| Crystal | Theory | Remark | Result |
|---|---|---|---|
| junction between In0.3125Al0.5Ga0.1875As and Zn0.375Mg0.625Se, (110) orientation, at the in-plane lattice constant of GaAs | ML-HSE06 + spin-orbit coupling | this method failed a lab check | conduction band offset E_c(second layer) − E_c(first layer) 0.04 eV |
| amorphous Be0.9Mg0.1O/Si heterojunction | ML-r²SCAN with hybrid band edges | a learned potential made the glass; this method failed a lab check | conduction band discontinuity (insulator relative to the semiconductor) 2.64 eV |